Estimates for ideal, clean interfaces

We ran ML-predicted r2SCAN+rVV10 on Al-terminated Nb2AlC(0001) (211 MAX type) covered by Sn(100) (remark: this method has passed no lab check, and failed one on pairs that react) and found that its work of interfacial separation per unit area is 1.84 J m⁻².
When HfS3(001) [P2_1/m] covered by Ba2HfS4(001) [I4/mmm] is calculated with ML-predicted r2SCAN+rVV10, the interface separation energy is 0.32 J m⁻².
We ran ML-predicted r2SCAN+rVV10 on NdSb(100) [Fm-3m] covered by ScNi2(100) [Fd-3m] and found that its interface separation energy is 2.09 J m⁻².
When Ta-terminated Ta2N(10−11) (ε-Fe2N type) covered by La(111) is calculated with ML-predicted r2SCAN+rVV10 (remark: this method has passed no lab check, and failed one on pairs that react), the work of interfacial separation per unit area is 3.29 J m⁻².
When NaF(100) [Fm-3m] covered by Pt3Si(11-1) [C2/m] is calculated with ML-predicted r2SCAN+rVV10 (remark: this method failed a lab check: work of separation), the interface separation energy is 0.46 J m⁻².
When LaAlO3(110) [Pm-3m] covered by CaZrO3(010) [Pnma] is calculated with ML-predicted r2SCAN+rVV10, the interface separation energy is 2.08 J m⁻².
We ran ML-predicted r2SCAN+rVV10 on P-4m2 CdZnTe2(112) [zincblende (110)] on P42/mnm MgF2(110) and found that its interface separation energy is 0.53 J m⁻².
When LuPO4(110) [I4_1/amd] covered by MgF2(100) [P4_2/mnm] is calculated with ML-predicted r2SCAN+rVV10, the interface separation energy is 1.64 J m⁻².
When Co2AlSi2(01-11) [P-3m1] covered by InTe(111) [Fm-3m] is calculated with ML-predicted r2SCAN+rVV10, the interface separation energy is 1.29 J m⁻².
We ran ML-predicted r2SCAN+rVV10 on ZnGa2Te4(100) [I-4] covered by CdS(110) [F-43m] and found that its interface separation energy is 0.23 J m⁻².
We ran ML-predicted r2SCAN+rVV10 on VB2(10-11) [P6/mmm] covered by Sn(101) [I4_1/amd] and found that its interface separation energy is 1.64 J m⁻².
When RbLaO2(0001) [R-3m] covered by Tb(0001) [P6_3/mmc] is calculated with ML-predicted r2SCAN+rVV10 (remark: this method failed a lab check: work of separation), the interface separation energy is 0.13 J m⁻².
When P63/mmc K3Bi(10-10) on P-6m2 InSe(0001) is calculated with ML-predicted r2SCAN+rVV10, the interface separation energy is 0.28 J m⁻².
We ran ML-predicted r2SCAN+rVV10 on InS(100) [Pnnm] covered by MgPd(100) [Pm-3m] (remark: this method failed a lab check: work of separation) and found that its interface separation energy is 1.39 J m⁻².
When SrMoO4(112) [I4_1/a] covered by Nb(100) [Im-3m] is calculated with ML-predicted r2SCAN+rVV10 (remark: this method failed a lab check: work of separation), the interface separation energy is 2.29 J m⁻².
We ran ML-predicted r2SCAN+rVV10 on CdF2(111) [Fm-3m] covered by Hf3AlN(021) [Cmcm] (remark: this method failed a lab check: work of separation) and found that its interface separation energy is 2.47 J m⁻².
When WS2(0001) [P6_3/mmc] covered by TlF(100) [Pbcm] is calculated with ML-predicted r2SCAN+rVV10, the interface separation energy is 0.26 J m⁻².
We ran ML-predicted r2SCAN+rVV10 on Mn2Au(110) [I4/mmm] covered by Nb3Pt(111) [Pm-3n] and found that its interface separation energy is 3.25 J m⁻².
We ran ML-predicted r2SCAN+rVV10 on GaP(110) [F-43m] covered by SnSe2(0001) [P-3m1] and found that its interface separation energy is 0.2 J m⁻².
We ran ML-predicted r2SCAN+rVV10 on GaS(0001) [P6_3/mmc] covered by Rb2S(111) [Fm-3m] and found that its interface separation energy is 0.21 J m⁻².
When HfTe2(0001) [P-3m1] covered by W5Si3(100) [I4/mcm] is calculated with ML-predicted r2SCAN+rVV10, the interface separation energy is 1.14 J m⁻².
When Mn2Au(110) [I4/mmm] covered by Mo3B2(100) [P4/mbm] is calculated with ML-predicted r2SCAN+rVV10, the interface separation energy is 3.56 J m⁻².
We ran ML-predicted r2SCAN+rVV10 on Pnma CsPbBr3(010) on F-43m AlAs(100) and found that its interface separation energy is 0.91 J m⁻².
We ran ML-predicted r2SCAN+rVV10 on ZnGa2S4(100) [I-4] covered by Ba4Sb2O(001) [I4/mmm] and found that its interface separation energy is 0.56 J m⁻².